Machine-learning estimates, not calculations

* YbSi2 (10-11)/CdSiAs2 (110) interface: ML-estimated r2SCAN+rVV10 (remark: this method failed a lab check: work of separation) work of separation 1.19 J/m2
* ThRh3 (100)/Pb (100) interface: ML-estimated r2SCAN+rVV10 work of separation 2.87 J/m2
* V (110) in contact with LaAlO3 (10−10): ML-estimated r2SCAN+rVV10 (remark: this method failed a lab check: a work of adhesion's change between two substrates) work of separation 2.01 J/m2
* Pt (111)/Mo3Ge (110) interface: ML-estimated r2SCAN+rVV10 work of separation 5.47 J/m2
* NaCl (100)/PbTi3O7 (001) interface: ML-estimated r2SCAN+rVV10 work of separation 0.41 J/m2
* Y2O3 (110)/AlSb (110) interface: ML-estimated r2SCAN+rVV10 work of separation 0.88 J/m2
* P63/mmc Co(10-11) on F-43m ZnTe(110): ML-estimated r2SCAN+rVV10 (remark: this method failed a lab check: work of separation) work of separation 1.47 J/m2
* CaBr2 (110)/BaF2 (110) interface: ML-estimated r2SCAN+rVV10 work of separation 0.49 J/m2
* Be (10-10)/rhombohedral Ga2O3 (10-11) interface: ML-estimated r2SCAN+rVV10 (remark: this method failed a lab check: work of separation) work of separation 2.59 J/m2
* MoC (10-11)/YGe (010) interface: ML-estimated r2SCAN+rVV10 work of separation 3.35 J/m2
* LuS (100)/Ni2In3 (0001) interface: ML-estimated r2SCAN+rVV10 work of separation 1.54 J/m2
* HoTe (100)/CoB (001) interface: ML-estimated r2SCAN+rVV10 work of separation 2.14 J/m2